Estimates, from a fitted model

Table. ML-estimated band gap [eV].
Ba$_{4}$O$_{9}$Pt$_{5}$ | 1.69
NaRbTe | 2.64
Be$_{2}$CaSb$_{2}$ | 0.69
Na6Ni3Ge10SeS25 | 2.22
GaAgTeSe [I-42d] | 1.44
BaO$_{15}$Tb$_{4}$Zr$_{4}$ | 4.90
Fe$_{5}$Ge$_{3}$O$_{12}$ | 1.90
AsGa0.37In0.63 | 0.65